Surrogate-model predictions

{"compound": "wurtzite gallium(III) nitride", "system": "Ag replacing Ga complexed with interstitial Be (Ag_Ga–Be_i)", "method": "ML-predicted HSE06 hybrid DFT", "binding energy of the complex (neutral pair from neutral constituents, positive means attraction) [eV]": 6.75}
{"compound": "bulk 2H-tungsten disulphide", "system": "interstitial Zr diffusion, q = +2", "method": "ML-r2SCAN meta-GGA", "migration barrier [eV]": 1.38}
{"compound": "bixbyite indium sesquioxide", "system": "K replacing In complexed with Ti replacing In (K_In–Ti_In)", "method": "ML-estimated HSE06 hybrid DFT", "remark": "shallow levels aren't counted", "(0/−) CTL above the VBM [eV]": 0.8}
{"compound": "C", "space_group": "Fd-3m", "system": "Si on C's site next to interstitial Co", "method": "ML-estimated HSE06 hybrid DFT", "binding energy of the complex (Fermi level at the conduction band minimum, positive means attraction) [eV]": 0.75}
{"compound": "Sc2O3", "space_group": "Ia-3", "system": "B migration by the interstitial mechanism, bixbyite, charge +1", "method": "estimated r2SCAN meta-GGA", "migration barrier [eV]": 1.48}
{"compound": "C-type yttrium(III) oxide", "system": "B replacing Y complexed with Zr replacing Y (B_Y–Zr_Y)", "method": "ML-estimated HSE06 hybrid DFT", "binding energy of the complex (B_Y⁰ + Zr_Y⁺ → (B_Y-Zr_Y)⁺, positive means attraction) [eV]": 0.39}
{"compound": "α-quartz silicon dioxide", "system": "Li replacing Si complexed with P replacing Si (Li_Si–P_Si)", "method": "ML-predicted HSE06 hybrid DFT", "binding energy of the complex (Li_Si⁰ + P_Si⁺ → (Li_Si-P_Si)⁺, positive means attraction) [eV]": 1.31}
{"compound": "CdTe", "space_group": "F-43m", "system": "Ti migration by the interstitial mechanism, zinc-blende, charge +1", "method": "estimated r2SCAN meta-GGA", "migration barrier [eV]": 0.76}
{"compound": "h-boron nitride", "system": "Be replacing B complexed with interstitial Cu (Be_B–Cu_i)", "method": "estimated HSE06 hybrid DFT", "binding energy of the complex (Be_B⁻ + Cu_i⁺ → (Be_B-Cu_i)⁰, positive means attraction) [eV]": 1.8}
{"compound": "4H-SiC", "space_group": "P63mc", "system": "Be on Si's site next to Sc on C's site", "method": "ML-estimated HSE06 hybrid DFT", "remark": "shallow levels aren't counted", "(+/0) CTL above the VBM [eV]": 0.83}
{"compound": "sapphire (aluminium oxide)", "system": "Ga replacing Al complexed with W replacing Al (Ga_Al–W_Al)", "method": "ML-estimated HSE06 hybrid DFT", "binding energy of the complex (Fermi level at the valence band maximum, positive means attraction) [eV]": -0.2}
{"compound": "wurtzite aluminium nitride", "system": "Mn replacing Al complexed with a N monovacancy (Mn_Al–V_N)", "method": "ML-estimated HSE06 hybrid DFT", "binding energy of the complex (Mn_Al⁻ + V_N⁰ → (Mn_Al-V_N)⁻, positive means attraction) [eV]": 1.42}
{"compound": "rutile SnO2", "system": "Cu substituting for Sn paired with Re substituting for Sn", "method": "estimated HSE06 hybrid DFT", "binding energy of the complex (neutral pair from neutral constituents, positive means attraction) [eV]": 5.96}
{"compound": "wurtzite zinc(II) oxide", "space_group": "P6_3mc", "system": "Ti replacing Zn complexed with a Zn self-interstitial (Ti_Zn–Zn_i)", "method": "estimated HSE06 hybrid DFT", "binding energy of the complex (Ti_Zn⁺ + Zn_i²⁺ + e⁻ → (Ti_Zn-Zn_i)²⁺, positive means attraction) [eV]": -0.06}
{"compound": "diamond-cubic germanium", "system": "substitutional Ag impurity complexed with a substitutional O impurity (Ag_Ge–O_Ge)", "method": "ML-estimated HSE06 hybrid DFT", "binding energy of the complex (Ag_Ge⁻ + O_Ge⁺ → (Ag_Ge-O_Ge)⁰, positive means attraction) [eV]": 2.14}
{"compound": "orthorhombic yttrium trifluoride", "system": "vacancy-assisted diffusion of substitutional Se on F sites, q = 0", "method": "ML-r2SCAN meta-GGA", "migration barrier [eV]": 1.24}
{"compound": "A-lanthanum(III) oxide", "system": "Br replacing O complexed with Lu replacing La (Br_O–Lu_La)", "method": "ML-HSE06 hybrid DFT", "binding energy of the complex (neutral pair from neutral constituents, positive means attraction) [eV]": 0.47}
{"compound": "rhombohedral perovskite lanthanum aluminum oxide", "system": "Mg replacing Al complexed with interstitial Fe (Mg_Al–Fe_i)", "method": "estimated HSE06 hybrid DFT", "remark": "shallow levels aren't counted", "(+/0) CTL above the VBM [eV]": 2.4}
{"compound": "β-Si3N4", "space_group": "P63/m", "system": "Be on Si's site next to Ti on Si's site", "method": "ML-predicted HSE06 hybrid DFT", "remark": "shallow levels aren't counted", "(−/2−) CTL below the CBM [eV]": 4.42}
{"compound": "anatase TiO2", "space_group": "I41/amd", "system": "Ca on Ti's site next to Nb on Ti's site", "method": "ML-HSE06 hybrid DFT", "binding energy of the complex (Fermi level at the conduction band minimum, positive means attraction) [eV]": 0.17}
{"compound": "monoclinic gallia", "system": "F replacing O complexed with Te replacing O (F_O–Te_O)", "method": "estimated HSE06 hybrid DFT", "binding energy of the complex (F_O⁺ + Te_O⁰ → (F_O-Te_O)⁺, positive means attraction) [eV]": 0.3}
{"compound": "Y3Al5O12", "space_group": "Ia-3d", "system": "W migration by the interstitial mechanism, garnet, charge +6", "method": "ML-estimated r2SCAN meta-GGA", "migration barrier [eV]": 2.05}
{"compound": "hafnium zirconate", "space_group": "Pc", "system": "Se replacing O complexed with Ti replacing Zr (Se_O–Ti_Zr), an ordered alloy", "method": "ML-predicted HSE06 hybrid DFT", "binding energy of the complex (Se_O⁰ + Ti_Zr²⁻ → (Se_O-Ti_Zr)²⁻, positive means attraction) [eV]": 0.68}
{"compound": "monoclinic hafnium dioxide", "space_group": "P2_1/c", "system": "Ba replacing Hf complexed with P replacing O (Ba_Hf–P_O)", "method": "ML-estimated HSE06 hybrid DFT", "binding energy of the complex (Ba_Hf²⁻ + P_O⁺ → (Ba_Hf-P_O)⁻, positive means attraction) [eV]": 1.73}
{"compound": "cubic calcium difluoride", "system": "Se replacing F complexed with Si replacing Ca (Se_F–Si_Ca)", "method": "surrogate HSE06 hybrid DFT", "binding energy of the complex (Se_F³⁺ + Si_Ca²⁺ → (Se_F-Si_Ca)⁵⁺, positive means attraction) [eV]": -0.15}
{"compound": "bcc niobium metal", "system": "vacancy-assisted diffusion of substitutional O on Nb sites", "method": "ML-estimated r2SCAN meta-GGA", "migration barrier [eV]": 1.07}
{"compound": "diamond-cubic elemental silicon", "system": "interstitial B diffusion, q = 0", "method": "estimated HSE06 hybrid DFT", "migration barrier [eV]": 0.79}
{"compound": "2H-MoS2", "space_group": "P63/mmc", "system": "Zr on Mo's site next to interstitial Li", "method": "estimated HSE06 hybrid DFT", "binding energy of the complex (neutral pair from neutral constituents, positive means attraction) [eV]": 2.26}
{"compound": "2H-tungsten(IV) selenide", "system": "K replacing W complexed with interstitial H (K_W–H_i)", "method": "ML-predicted HSE06 hybrid DFT", "binding energy of the complex (K_W⁰ + H_i⁺ → (K_W-H_i)⁺, positive means attraction) [eV]": 0.72}
{"compound": "ZrSiO4", "space_group": "I41/amd", "system": "Na on Zr's site next to a vacancy of O", "method": "ML-predicted HSE06 hybrid DFT", "binding energy of the complex (neutral pair from neutral constituents, positive means attraction) [eV]": 6.45}
{"compound": "3C-gallium(III) phosphide", "system": "Mg replacing Ga complexed with a P monovacancy (Mg_Ga–V_P)", "method": "ML-HSE06 hybrid DFT", "binding energy of the complex (neutral pair from neutral constituents, positive means attraction) [eV]": 2.3}
{"compound": "zinc blende ZnS", "space_group": "F-43m", "system": "C replacing Zn complexed with La replacing Zn (C_Zn–La_Zn)", "method": "ML-predicted HSE06 hybrid DFT", "remark": "shallow levels aren't counted", "(+/−) CTL below the CBM [eV]": 0.9}